Estimated by a model fitted to DFT

alpha-quartz SiO2 (P3221), Zn in place of one Si atom beside Fe in place of one Si atom by surrogate HSE06 → stabilization energy of the pair in Fe_Si(+1) + Zn_Si(0) → Fe_Si–Zn_Si(+1) 1.08 eV
4H-SiC, substitutional P on the Si site and a single I atom replacing Si on neighbouring sites by surrogate HSE06 → energy lowering upon pairing, I_Si(+2) + P_Si(+1) → I_Si–P_Si(+3) -0.72 eV
β-Ga2O3, 1NN complex of one Re atom in place of a host Ga atom with Mo substituting for Ga by ML-predicted HSE06 (remark: shallow levels aren't counted) → thermodynamic charge transition level (+4/+3) from the valence band 1.38 eV
α-Al2O3, nearest-neighbour configuration of an interstitial Cr atom and the Ca-on-Al substitution by estimated HSE06 (remark: shallow levels aren't counted) → energy of the +1/0 transition below the conduction band bottom 4.14 eV
zinc-blende SiGe, As at a site normally held by Si and C substituting for Ge on neighbouring sites, an ordered alloy by surrogate HSE06 → binding energy evaluated at the conduction band's bottom 0.34 eV
zinc-blende GaAs (F-43m), N on As's site next to Na on Ga's site by ML-predicted HSE06 (remark: shallow levels aren't counted) → position of the -1/-2 level above the VBM 0.33 eV
zinc-blende InP (F-43m), S on the P sublattice and substitutional Sb on the In site on neighbouring sites by estimated HSE06 (remark: shallow levels aren't counted) → +3/+2 level relative to the VBM 0.16 eV
HfO2 (Pca21), Sn substituting for Hf next to Ti on the Hf site by ML-predicted HSE06 → binding energy (positive if they attract) (Sn_Hf(0) + Ti_Hf(-1) → Sn_Hf–Ti_Hf(-1)) 0.08 eV
bulk 2H-MoS2, B substituting for Mo immediately neighbouring a single S vacancy by estimated HSE06 (remark: shallow levels aren't counted) → transition level below conduction band (-1/-2) 0.7 eV
fluorite CaF2, Hf substituting for Ca next to a single Ba atom replacing Ca by estimated HSE06 → stabilization energy of the pair in Ba_Ca(0) + Hf_Ca(+1) → Ba_Ca–Hf_Ca(+1) 0.21 eV
monoclinic ZrO2, Cl_O substitution paired with Mn on the Zr site by ML-predicted HSE06 → binding energy (attraction positive) for Cl_O(+1) + Mn_Zr(0) → Cl_O–Mn_Zr(+1) 0.68 eV
silicon, substitutional Pd on the Si sublattice paired with a F_i interstitial by ML-HSE06 (remark: shallow levels aren't counted) → energy of the +1/0 transition above the valence band top 0.62 eV